Estimates, from a fitted model

Columns: ML-estimated formation enthalpy [eV per atom]; ML-estimated Debye temperature [K]
rhombohedral AsAg3 (R-3) = 0.03, 193
Ti2FeCo = -0.39, 434
ZnCo3 = -0.07, 376
Tl2S3 (thallic sulfide) = -0.24, 142
SeAl2O4 = -2.53, 511
tetragonal Ag4KSe3 (P4/mmm) = -0.40, 157
Ce5Si3 = -0.72, 222
NbAl1.32Cu0.68 = -0.43, 472
Cs2NaCeI6 = -1.74, 110
Sc3TmO6 = -3.95, 578
orthorhombic MgSn2Cu (Cmcm) = -0.14, 249
FeClTe = -0.60, 203
AlS = -1.22, 323
Tb2O2(SO4) = -3.05, 400
LiH2BrI = -0.78, 146
PdAl2 = -0.65, 356
CuSn2 = -0.05, 231
TbFeS3 = -1.46, 308
SrFe2 = 0.17, 245
HfCd = -0.13, 235
Na2SnCl6 (sodium chlorostannate) = -1.59, 180
Zn4As2O = -0.61, 285
AlGe = -0.05, 349
Rb3ZnBr5 = -1.81, 132